Approximate values from a learned model for known or invented materials (not first-principles results)

crystal; space group; functional; result
ferroelectric orthorhombic ZrO₂ (110) on BAs (110); -; ML-r2SCAN+rVV10; interface dipole -2.24 eV
Au (001) on YTaO₄ (010) (M′-fergusonite structure); -; ML-r2SCAN+rVV10; vertical distance across the interface 2.39 angstrom
Ca3V3Si6Pt11; P-4m2; ML-DFT-r2SCAN; imaginary permittivity ε″ at 633 nm 21.9
CaScO(CoO₃); #62; ML-DD-r2SCANH; smallest vertical gap relative to the band gap Eg, both from DD-r2SCANH 0.008 eV
Y₃SbS; #63; ML-r2SCAN+rVV10; net magnetization 0.001 μB per atom
Mn₂Al₂Zn₂SiPd₁₄; #15; ML-DFT-r2SCAN; mean interband ε″ (800–2500 nm) 42.7
AuSn (101̄1) on Ca₃SiO (100); -; ML-r2SCAN+rVV10; minimum distance across the interface d_min 2.42 angstrom
Na₂Pr₄O₂Br₉; #11; ML-r2SCAN+rVV10; mass per unit volume 4.76 g/cc